Formula  Space group  Functional  Result
tetragonal Tl₆W₂TeO₁₈  P4₂/mnm  ML-r2SCAN+rVV10  hole mass 2.99 m_e
rhombohedral CdGa₄As₄O  R3m  ML-r2SCAN+rVV10, without spin-orbit coupling, averaged at 300 K, over all directions  mean hole mass 0.43 mₑ
triclinic C₄H₁₄N₂O₇S₂Mg  P-1  ML-r2SCAN+rVV10  hole mass 11.8 m_e
monoclinic La₅In₃Ga₄Te₈S₉  Cc  ML-r2SCAN+rVV10, without spin-orbit coupling, averaged at 300 K, over all directions  mean hole mass 2.52 mₑ
orthorhombic MgZnPtO₄  Imma  ML-r2SCAN  hole mass 1.83 m_e
monoclinic C₁₃H₁₉N₃O₂  P2₁  ML-r2SCAN+rVV10  hole mass 9.9 m_e
tetragonal RbTlCl₄  I4₁/a  ML-r2SCAN+rVV10  hole mass 8.3 m_e
triclinic Rb₄Th₂(P₂Se₆)₃  P-1  ML-r2SCAN+rVV10  hole mass 2.43 m_e
triclinic C₁₀H₇ClN₂O₂  P-1  ML-r2SCAN+rVV10  hole mass 7.2 m_e
triclinic C₁₀H₉BrN₄S  P-1  ML-r2SCAN+rVV10  hole mass 7.3 m_e
Mg2Si5PbS2O12  P-1  ML-r2SCAN  hole mass 5.1 m_e
SrCa2I6  C2/m  ML-r2SCAN+rVV10  hole mass 1.23 m_e
CsMnPO4  Pm  ML-r2SCAN  hole mass 11.3 m_e
LiMg2SnO3N  Pmn21  an ML model of a calculation of effective masses (r2SCAN on HSE06's structure, without spin-orbit coupling)  mean hole mass 2.99 mₑ
monoclinic potassium yttrium pyrophosphate  P2₁  ML-r2SCAN  hole mass 8.4 m_e
trigonal BaBeGeO₄  P31c  ML-r2SCAN  hole mass 2.77 m_e